Compound & Symmetry & Theory & Remark & Result \\
\hline
WNi₄/Si(110) metal-semiconductor junction, with interfacial Ba & - & ML-r²SCAN & - & interface energy -0.31 J/m² \\
cubic MgO(100)/tetragonal Ba₂CaWO₆(112) heterostructure & - & ML-r2SCAN+rVV10 with HSE06 band edges & - & valence offset (film less substrate) 0.52 eV \\
Ba4MgSn5O15 & P4/mmm & ML-r²SCAN & without LO-TO splitting & highest zone-center phonon frequency 765 cm-1 \\
amorphous La₀.₅₅Si₀.₃₄Al₀.₀₈Sc₀.₀₃O₁.₆₇ & - & ML-HSE06 & a learned potential made the glass & predicted gap with tail states 5.54 eV \\